Please note that all values here are machine-learned estimates of the indicated method's results, not actual calculations or measurements. Some random noise has been added.

Entry for an extra chlorine atom between lattice sites placed at the PtGe2 (CaCl2 type)-on-Si(110) interface (remark: an idealized interface): ML-r2SCAN bulk-to-interface transfer energy (dopant energy at the best interface site minus that in the semiconductor) = -4.10 eV.
Within the ML-r2SCAN approximation, the interface segregation energy for YZn on Si(110) with interstitial iron at the interface (remark: an idealized interface) takes the value about -2.36 eV.
The ML-r2SCAN result for the segregation energy (minimum dopant energy over interface sites minus its energy within the semiconductor) of one boron atom in an interstitial position at the buried interface of Er (hcp)-covered Si(111) (remark: an idealized interface) is -3.96 eV.
The table lists the ML-r2SCAN interface segregation energy (lowest-energy interface site minus semiconductor bulk site) for the P_Si substitutional defect at the junction of V3Si and SiGe(001) (remark: an idealized interface) as -2.0 eV.
The ML-r2SCAN number for the interface segregation energy (referenced to the dopant inside the semiconductor, negative if the best interface site attracts it) of arsenic on the Si sublattice at an interface site in the Ti3Pd5/Si(110) stack (remark: an idealized interface) is -0.77 eV.
Question: For an interstitial silver atom sitting between the a-Hf2La2O7 film and the Si(001) surface (remark: an idealized interface; a learned potential made the glass), what is the segregation energy (energy change on moving the dopant from inside the semiconductor to its most stable interface site) in ML-r2SCAN? Answer: -1.69 eV.
This section concerns beryllium on the Si sublattice in the interfacial region of a-Nb2O5/Si(001) (remark: an idealized interface; a learned potential made the glass), whose segregation energy (negative when the best interface site is more stable than a site inside the semiconductor) in ML-r2SCAN is -2.58 eV.
What does ML-r2SCAN give for the segregation energy (final minus initial energy as the dopant leaves the semiconductor interior for the best interface site) of an extra manganese atom between lattice sites in the interfacial region of Ga/Si(001) (remark: an idealized interface)? -1.7 eV.
For the Yb/Ge(110) heterointerface hosting an interstitial vanadium atom (remark: an idealized interface), the ML-r2SCAN segregation energy is -2.4 eV.
The ML-r2SCAN result for the best-site segregation energy (interface minus semiconductor interior) of the In_Si substitutional defect where ScNiGa2 meets Si(001) (remark: an idealized interface) is about -1.87 eV.
